Read every value below as a machine-learned estimate of what the stated method would give, not as a calculation or measurement. Some random noise has been added.

Within ML-DFT-HSE06, the association energy (isolated defects minus complex) for neutral pair from neutral constituents for a vacancy of F next to Na on Ca's site in CaF2 (Fm-3m) comes to about 5.4 eV.
In ML-DFT-HSE06, the binding energy (neutral defects, positive = bound) associated with a vacancy of O next to P on O's site in alpha-SnO (P4/nmm) is 1.49 eV.
With ML-DFT-HSE06, the association energy (positive if bound) for neutral pair from neutral constituents for Co on Si's site next to interstitial Ti in diamond cubic Si (Fd-3m) is 2.1 eV.
In this work, the pairing energy (neutral pair from neutral constituents, > 0 is attractive) for Mn<sub>i</sub>–Br<sub>N</sub> in c-BN at the ML-DFT-HSE06 level is 0.49 eV.
The Eb for neutral defects (positive = bound) obtained with ML-DFT-HSE06 for the Zr_Ge–Ru_Ge complex in diamond-cubic Ge (No. 227) is 1.2 eV.
Density functional theory with ML-DFT-r2SCAN puts the interface segregation energy (lowest-energy interface site minus semiconductor bulk site) for an interface between Hf2Cu and SiGe(110) containing interstitial platinum (remark: an idealized interface) at -2.69 eV.
With the ML-DFT-HSE06 functional, the binding energy of the complex for neutral defects (positive means attraction) for tellurium incorporated on the sulfur sublattice next to platinum incorporated on the zinc sublattice in cubic zinc(II) sulfide works out to about 0.67 eV.
The ML-DFT-HSE06 data give the binding energy (positive if they attract) (between neutral defects) for Mg on Sn's site next to interstitial Na in rutile SnO2 (P42/mnm) as about 3.3 eV.
Going by ML-DFT-HSE06, the binding energy (positive if they attract) (between neutral defects) for the gold–ruthenium complex (Au_W–Ru_i) in 2H-WSe2 (P6_3/mmc) should be 2.2 eV.
